Surrogate-model predictions for real and hypothetical materials (not simulated directly):

ML-DFT (r2SCAN) run on Mg12Ta3Nb6Mo2Pt4 (space group P3m1), (11-20) surface finished: surface energy = 1.7 J/m²
ML-r2SCAN+rVV10 run on Sb₂C₃O₉ (space group P6₃/m) finished: mean electron mass = 1.7 electron masses